Values estimated by a neural network

Within ML-r2SCAN with HSE06 band edges, Ru vacancy in RuAs (space group P213) (in the growth that favours it most) (remark: further charges may be stable) is found to have a defect formation enthalpy with the Fermi energy at midgap of 0.5 eV. Within an ML model of the study of a defect (r2SCAN, against HSE06's band edges), a tantalum atom occupying an aluminum lattice site (Ta_Al) in In₅Ga₂Al₅TeS₁₇ (space group P1) (remark: further charges may be stable) is found to have a mid-gap defect formation energy in the most favourable chemical-potential limit of 1.8 eV. Within an ML model of the study of a defect (r2SCAN, against HSE06's band edges, with one trapped carrier's self-interaction removed), a sodium atom occupying a germanium lattice site (Na_Ge) in Pb₂Ge₄O₉F₂ (space group C2/m) (remark: further charges may be stable) is found to have a mid-gap defect formation energy in the most favourable chemical-potential limit of 2.8 eV. Within ML-r2SCAN with HSE06 band edges, a nitrogen atom occupying an oxygen lattice site (N_O) in ordered Sn₀.₂₅Ge₀.₇₅O₂ (space group Immm) (in the growth regime where the defect forms most readily) (remark: further charges may be stable) is found to have a defect formation enthalpy with the Fermi energy at midgap of 2.5 eV. Within ML-r2SCAN+rVV10 with HSE06 band edges, an iron atom occupying a titanium lattice site (Fe_Ti) in Ba₃TiS₅ (space group I4/mcm) (in the growth regime where the defect forms most readily) (remark: further charges may be stable) is found to have a defect formation enthalpy with the Fermi energy at midgap of 0.0 eV. Within an ML model of the study of a defect (r2SCAN+rVV10, against HSE06's band edges, with one trapped carrier's self-interaction removed), a germanium atom occupying a cadmium lattice site (Ge_Cd) in LiLu₂Tl₃Cd₂Te₈ (space group P1̄) (remark: further charges may be stable) is found to have a mid-gap defect formation energy in the most favourable chemical-potential limit of 0.2 eV. Within ML-r2SCAN+rVV10 with HSE06 band edges, a hydrogen interstitial (Hᵢ) in BaS₃ (space group P4̄2₁m) (in the growth regime where the defect forms most readily) (remark: further charges may be stable) is found to have a defect formation enthalpy with the Fermi energy at midgap of 1.4 eV. A sulfur atom occupying a nitrogen lattice site (S_N) in Ba₂GaGeN (space group P2₁/m) (in the growth regime where the defect forms most readily) was studied in ML-r2SCAN+rVV10 with HSE06 band edges (remark: further charges may be stable), where its defect formation enthalpy with the Fermi energy at midgap equals 1.2 eV. Antisite molybdenum on the rhenium sublattice (Mo_Re) in ReMoS₄ (space group P3̄m1) (in the growth regime where the defect forms most readily) was studied in ML-r2SCAN+rVV10 with HSE06 band edges (remark: further charges may be stable), where its defect formation enthalpy with the Fermi energy at midgap equals 0.0 eV. Antisite gold on the zinc sublattice (Au_Zn) in Mg₃Zn₃In₂Au₂S₁₀ (space group R3) (in the growth regime where the defect forms most readily) was studied in ML-r2SCAN with HSE06 band edges (remark: further charges may be stable), where its defect formation enthalpy with the Fermi energy at midgap equals 0.4 eV. N on Se's site in Mg4Se3S (space group R3m) was studied in an ML model of the study of a defect (r2SCAN+rVV10, against HSE06's band edges) (remark: further charges may be stable), where its mid-gap defect formation energy in the most favourable chemical-potential limit equals 1.4 eV. Within ML-r2SCAN with HSE06 band edges, an oxygen interstitial (Oᵢ) in SnOS (space group P3̄) (in the growth regime where the defect forms most readily) (remark: further charges may be stable) is found to have a defect formation enthalpy with the Fermi energy at midgap of 1.9 eV. Within an ML model of the study of a defect (r2SCAN, against HSE06's band edges), a hydrogen interstitial (Hᵢ) in CsLi₂Cl₃ (space group Pbcn) (remark: further charges may be stable) is found to have a mid-gap defect formation energy in the most favourable chemical-potential limit of 2.2 eV. Within ML-r2SCAN+rVV10 with HSE06 band edges, a thallium interstitial (Tlᵢ) in AlTl₉Ga₂Se₉ (space group P2₁/m) (in the growth regime where the defect forms most readily) (remark: further charges may be stable) is found to have a defect formation enthalpy with the Fermi energy at midgap of 0.8 eV. A hydrogen interstitial (Hᵢ) in CuGaS₂ (space group I4̄2d) (in the growth regime where the defect forms most readily) was studied in ML-r2SCAN with HSE06 band edges (remark: further charges may be stable), where its defect formation enthalpy with the Fermi energy at midgap equals 2.1 eV. Within ML-r2SCAN with HSE06 band edges, the sulfur vacancy (V_S) in CaCuSF (space group P4/nmm) (in the growth regime where the defect forms most readily) (remark: further charges may be stable) is found to have a defect formation enthalpy with the Fermi energy at midgap of 2.3 eV. Within ML-r2SCAN with HSE06 band edges, Ti vacancy in Cd3ZrTi2O9 (space group Cm) (in the growth that favours it most) (remark: further charges may be stable) is found to have a defect formation enthalpy with the Fermi energy at midgap of 3.3 eV. Within ML-r2SCAN with HSE06 band edges, a calcium interstitial (Caᵢ) in Ca₂Si₇S₁₆ (space group P4̄b2) (in the growth regime where the defect forms most readily) (remark: further charges may be stable) is found to have a defect formation enthalpy with the Fermi energy at midgap of 1.7 eV. Within ML-r2SCAN with HSE06 band edges, an oxygen interstitial (Oᵢ) in Mg₄Ta₂O₉ (space group P2₁/c) (in the growth regime where the defect forms most readily) (remark: further charges may be stable) is found to have a defect formation enthalpy with the Fermi energy at midgap of 2.7 eV. The sulfur vacancy (V_S) in Ga₂SiS (space group I4̄2d) (in the growth regime where the defect forms most readily) was studied in ML-r2SCAN with HSE06 band edges (remark: further charges may be stable), where its defect formation enthalpy with the Fermi energy at midgap equals 2.0 eV. Within ML-r2SCAN with HSE06 band edges, a hydrogen interstitial (Hᵢ) in Zn₂MoO₄(TeO₃) (space group P2₁) (in the growth regime where the defect forms most readily) (remark: further charges may be stable) is found to have a defect formation enthalpy with the Fermi energy at midgap of 0.3 eV. A fluorine atom occupying a selenium lattice site (F_Se) in La₃MnFeSe₇ (space group P6₃) was studied in an ML model of the study of a defect (r2SCAN+rVV10, against HSE06's band edges) (remark: further charges may be stable), where its mid-gap defect formation energy in the most favourable chemical-potential limit equals 1.3 eV. Si on Zn's site in ZnSiP2 (space group I-42d) (in the growth that favours it most) was studied in ML-r2SCAN with HSE06 band edges (remark: further charges may be stable), where its defect formation enthalpy with the Fermi energy at midgap equals 0.8 eV. Within an ML model of the study of a defect (r2SCAN, against HSE06's band edges, with one trapped carrier's self-interaction removed), Ce on Li's site in LiTiMoS4 (space group Imma) (remark: further charges may be stable) is found to have a mid-gap defect formation energy in the most favourable chemical-potential limit of 0.6 eV. Within ML-r2SCAN+rVV10 with HSE06 band edges, a neodymium atom occupying a cadmium lattice site (Nd_Cd) in CdZnSeS (space group P3m1) (in the growth regime where the defect forms most readily) (remark: further charges may be stable) is found to have a defect formation enthalpy with the Fermi energy at midgap of 0.8 eV. Interstitial H in Bi6HfO8(PO4)2 (space group C2) (in the growth that favours it most) was studied in ML-r2SCAN with HSE06 band edges (remark: further charges may be stable), where its defect formation enthalpy with the Fermi energy at midgap equals 0.3 eV. A hydrogen interstitial (Hᵢ) in Ca₂ZnN₂ (space group I4/mmm) (in the growth regime where the defect forms most readily) was studied in ML-r2SCAN with HSE06 band edges (remark: further charges may be stable), where its defect formation enthalpy with the Fermi energy at midgap equals 0.5 eV. The oxygen vacancy (V_O) in AlNO₄ (space group P3₁21) (in the growth regime where the defect forms most readily) was studied in ML-r2SCAN with HSE06 band edges (remark: further charges may be stable), where its defect formation enthalpy with the Fermi energy at midgap equals 2.1 eV. Antisite tantalum on the antimony sublattice (Ta_Sb) in stibiotantalite (TaSbO₄) (in the growth regime where the defect forms most readily) was studied in ML-r2SCAN with HSE06 band edges (remark: further charges may be stable), where its defect formation enthalpy with the Fermi energy at midgap equals 1.9 eV. The bromine vacancy (V_Br) in LuMoO₄Br (space group P1̄) (in the growth regime where the defect forms most readily) was studied in ML-r2SCAN with HSE06 band edges (remark: further charges may be stable), where its defect formation enthalpy with the Fermi energy at midgap equals 0.4 eV. Within ML-r2SCAN with HSE06 band edges, a hydrogen interstitial (Hᵢ) in La₃AlO₆ (space group P3₂21) (in the growth regime where the defect forms most readily) (remark: further charges may be stable) is found to have a defect formation enthalpy with the Fermi energy at midgap of 0.9 eV. Within an ML model of the study of a defect (r2SCAN+rVV10, against HSE06's band edges), Br on S's site in BiW2S4Cl3 (space group P312) (remark: further charges may be stable) is found to have a mid-gap defect formation energy in the most favourable chemical-potential limit of 1.4 eV.